Within ML-r²SCAN+rVV10, Pt3Te4(0001) [R-3m] grown on NbN(10-10) [P-6m2] (remark: this method failed a lab check) is found to have a work of separation of 0.53 J/m².